Task: estimate the ML-r2SCAN+rVV10 result for Ti<sub>24</sub>H<sub>44</sub>Au<sub>2</sub>O<sub>10</sub> in P1, no. 1.
Answer: shear modulus 44.1 GPa

Task: estimate the ML-r2SCAN+rVV10 result for the KHoS<sub>2</sub>(10-11)/CuInO<sub>2</sub>(01-12) interface (remark: this method failed a lab check).
Answer: work of separation 0.70 J/m²

Q: What does ML-r2SCAN give for Ra and Zr on each other's sites in RaZrO3 in I4/mcm (charge: 0)?
A: The energy to exchange two nearby atoms is 6.46 eV.

Q: What does ML-PBEsol give for a (111)-oriented HfZn surface in Cmcm, no. 63?
A: The surface energy is 1.87 J/m².

Q: What does ML-r2SCAN+U give for K<sub>5</sub>AsO(NO<sub>4</sub>)<sub>2</sub> in Ibam, no. 72?
A: The hole mass is 16.3 m_e.

Task: estimate the ML model of a learned potential result for a-Ge–Si–Sb–Se–S (23 at.% Ge, 27 at.% Si, 4 at.% Sb, 36 at.% Se and 10 at.% S).
Answer: density 3.63 g/cm³

Q: What does ML-r2SCAN give for Ba<sub>4</sub>Sn<sub>3</sub>O<sub>10</sub> in I4/mmm, no. 139?
A: The electronic permittivity is 4.14.

Q: What does ML-r2SCAN+D3 give for a-Ge–Se (26 at.% Ge and 74 at.% Se) (remark: a learned potential made the glass)?
A: The formation energy is -0.13 eV/atom.

Task: estimate the ML-r2SCAN+rVV10 with HSE06 band edges result for a Li atom occupying a Zn lattice site in CdZn<sub>4</sub>Te<sub>4</sub>Se in Imm2, no. 44 (remark: further charges may be stable).
Answer: transition level above valence band (0/-1) 0.03 eV

Q: What does ML-r2SCAN give for the (111) surface of SiAl in Pm-3m?
A: The work function is 4.33 eV.

Q: What does an ML model of a dielectric-dependent hybrid+SOC give for a Ba<sub>0.5</sub>Sr<sub>0.5</sub>HfO<sub>3</sub>/KTaO<sub>3</sub> heterostructure (substrate: YAl<sub>0.25</sub>Lu<sub>0.75</sub>O<sub>3</sub>(001)) (remark: this method failed a lab check)?
A: The hole barrier from the first layer into the second is -0.18 eV.

Q: What does ML-r2SCAN and HSE06 give for La<sub>4</sub>Nb<sub>5</sub>I<sub>3</sub>O<sub>14</sub> in P2<sub>1</sub>2<sub>1</sub>2<sub>1</sub>, no. 19?
A: The static dielectric constant is 20.1.

Q: What does ML-HSE06 give for La on Hf's site in HfO2 in Pbca (remark: further charges may be stable)?
A: The transition level above valence band (0/-1) is 0.67 eV.

Q: What does ML-r2SCAN give for a (110)-oriented Li<sub>7</sub>Si<sub>2</sub> surface in Cmmm, no. 65?
A: The work function is 2.63 eV.

Q: What does ML-r2SCAN+rVV10 give for monolayer BiOI on NiSi2(111)?
A: The unrelaxed work of separation is 0.28 J/m².

Q: What does ML-r2SCAN+rVV10 with HSE06 band edges give for Fe(110)/C(111) (diamond structure)?
A: The electron barrier is 3.90 eV.